Properties predicted by machine learning for materials that may not exist

Within ML-DFT (r2SCAN), V_W^{0} in hexagonal WGa2 (space group P6222, #180) (W-rich) is found to have a defect formation enthalpy ΔHf of 0.36 eV.
Within ML-r2SCAN+rVV10, a neutral Cs vacancy in CsAuH4 (space group C2/c) (Cs-rich) is found to have a defect formation enthalpy ΔHf of 3.95 eV.
V_Zn^{0} in monoclinic Zr4ZnIn (space group C2/m, #12) (Zn-rich) was studied in ML-DFT (r2SCAN), where its defect formation enthalpy ΔHf equals 1.94 eV.
V_Hf^{0} in orthorhombic Ag2Cr3HfS8 (space group Pmna, #53) (Hf-rich) was studied in ML-DFT (r2SCAN), where its defect formation enthalpy ΔHf equals 7.52 eV.